Approximate values from a learned model for real and hypothetical materials (not calculations):

crystal  space group  method  remark  result
Co30Si10N60 glass (at.%, ρ = 2.225 g/cm³)  -  ML-r2SCAN+rVV10  a learned potential made the glass  formation energy per atom 0.06 eV/atom
Eu5V3O7S6  Pmmn  ML-PBEsol  -  predicted band-gap energy 0.00 eV